Estimates, from a fitted model

For each compound: ML-estimated band gap [eV]; ML-estimated Debye temperature [K]; ML-estimated volume per atom [Å³ per atom]
Fe2LaP3O12 (#176) | 2.9 500 12.37
Rb0.9Na0.1H | 4.6 190 26.5
Sr3Na2ZnNb2O10 | 4.0 410 13.52
Eu3Si2P4 | 0.9 300 23.3
Sr3Sc2Zn2S2O5 | 3.7 380 15.74
BaLi2SiSe4 | 3.2 230 24.9
Ga0.8In0.2AlSe3 | 2.6 240 25.2
Fe2Te4S11 | 1.4 200 23.6
Na2Li6PbO6 | 3.5 510 10.11
Al1.97Cu0.03O2.9 | 5.8 960 8.80
CsY2Ag3Se5 | 1.8 200 26.2
Ir0.91Se1.96O0.04 | 0.80 240 19.28
InBi2S4Cl0.33F0.67 | 1.5 210 22.6
Na2SrSiTe4 | 1.9 170 31.7
Cs2SnI4.75Br1.25 | 1.4 100 42.7
Cs2AgIn(IBr2)2 | 2.4 130 36.9
Rb2P2PdSe6 | 1.7 150 29.2
CaHF | 5.4 520 13.22
AsCuSnSe | 0.77 230 23.7
NiO0.97F0.03 (#166) | 3.8 600 9.15
Be0.95Cd0.05GeN2 | 4.5 800 9.46
Sr5Ga2Sb6 (#55) | 0.47 220 32.2